Surrogate-model predictions

zinc-blende InP, B_In-In_i pair / ML-HSE06 / pair binding energy (B_In(0) + In_i(+1) → B_In–In_i(+1)): 1.04 eV
theta-Al2O3, Mo_Al substitution beside a Mo atom occupying an Al site / estimated HSE06 / reaction energy gain for Mo_Al(0) + Mo_Al(0) → Mo_Al–Mo_Al(0): 0.55 eV
zinc-blende GaAs, interstitial K atom paired with the Co interstitial at nearest-neighbour distance / ML-predicted HSE06 / complex binding energy with E_F at mid-gap: -0.2 eV
beta-Si3N4, H at an interstitial site adjacent to Y occupying one Si site / ML-HSE06 / binding energy (positive if they attract) (Fermi level at the conduction band's bottom): -0.19 eV